Surrogate-model predictions

At the ML-estimated r2SCAN+rVV10 level, rhombohedral KHoS₂(101̄4) deposited on trigonal CaMg₂As₂(101̄1) shows an ideal work of separation of 0.79 J/m^2. According to ML-estimated r2SCAN+rVV10, cubic NaBr(110) deposited on tetragonal LaCuOSe(102) has an ideal work of separation of 0.59 J/m^2. According to ML-estimated r2SCAN+rVV10, Fd-3m YPt2(110) on P42/n Hf3Ge(100) has an ideal work of separation of 4.24 J/m^2. According to ML-estimated r2SCAN+rVV10, tetragonal In(110) deposited on hexagonal BaNiO₃(112̄0) (remark: this method failed a lab check: work of separation) has an ideal work of separation of 1.43 J/m^2. At the ML-estimated r2SCAN+rVV10 level, TiSi₂(010) (Cmcm) deposited on orthorhombic SrCO₃(101) (remark: this method failed a lab check: work of separation) shows an ideal work of separation of 0.87 J/m^2. At the ML-estimated r2SCAN+rVV10 level, cubic ThGe(100) deposited on cubic SrSe(100) (remark: this method failed a lab check: work of separation) shows an ideal work of separation of 1.33 J/m^2. According to ML-estimated r2SCAN+rVV10, cubic BaF₂(110) deposited on cubic Rb₃AuO(110) has an ideal work of separation of 0.62 J/m^2. At the ML-estimated r2SCAN+rVV10 level, hexagonal PtSb(101̄1) deposited on monoclinic TaSe₃(101̄) shows an ideal work of separation of 0.6 J/m^2. At the ML-estimated r2SCAN+rVV10 level, hexagonal WC(112̄0) deposited on orthorhombic SiSe₂(100) (remark: this method failed a lab check: work of separation) shows an ideal work of separation of 1.82 J/m^2. According to ML-estimated r2SCAN+rVV10, cubic CoSi₂(111) deposited on cubic RbCaF₃(100) (remark: this method failed a lab check: work of separation) has an ideal work of separation of 0.71 J/m^2. According to ML-estimated r2SCAN+rVV10, P6/mmm ScB2(11-20) on P63mc ZnO(11-20) (remark: this method failed a lab check: work of separation) has an ideal work of separation of 2.88 J/m^2. According to ML-estimated r2SCAN+rVV10, F-43m InAs(111)A on P-62m CaAgAs(10-10) has an ideal work of separation of 1.26 J/m^2.